# Predictions of a model fitted to DFT for real and hypothetical materials

At the ML-DFT-HSE06 level, N_O in Rb₂FeGeO₄ in I4̄ (remark: further charges may be stable) shows a transition level above valence band (+1/0) of 0.31 eV.
According to ML-r2SCAN+rVV10, LiTlThSe₃ in Cmcm has a formation energy of -1.49 eV per atom.